Rough figures, taken from calculations and perturbed at random

## monoclinic HfO2 (space group P21/c), oxygen divacancy (V(O)–V(O))
approximate HSE06 results
E_bind for V(O)′ + V(O)′ ⇌ (V(O)-V(O))′′ (positive = bound): 0.62 eV